## amorphous Ge₀.₇₆Ta₀.₂₄O₂.₁₂
ML-DFT-r2SCAN results
remark: a learned potential made the glass
estimated band gap including tail states: 3.87 eV

## amorphous Si49V47Ti4 oxynitride with 25% N
ML-DFT-HSE06 results
remark: a learned potential made the glass
estimated band gap including tail states: 3.07 eV

## amorphous Se50La37Sr9Ti4 oxide
ML-DFT-r2SCAN results
remark: a learned potential made the glass
estimated band gap including tail states: 3.37 eV

## amorphous Sb20Se67S13
ML-DFT-HSE06 results
remark: a learned potential made the glass
estimated electronic band gap ignoring tail states: 1.60 eV

## amorphous As14Ge9Si11Te66
ML-r2SCAN+D3 results
remark: a learned potential made the glass
estimated electronic band gap ignoring tail states: 1.06 eV

## amorphous Si₀.₅₈Ti₀.₄₂OxNy (N/(N+O) = 0.37)
ML-DFT-r2SCAN results
remark: a learned potential made the glass
estimated band gap including tail states: 1.93 eV

## amorphous Ge₂₃Si₅Te₇₂
ML-r2SCAN+D3 results
remark: a learned potential made the glass
estimated electronic band gap ignoring tail states: 0.96 eV

## amorphous Sb52Sc39Y5Al4 oxide
ML-DFT-r2SCAN results
remark: a learned potential made the glass
estimated band gap including tail states: 3.11 eV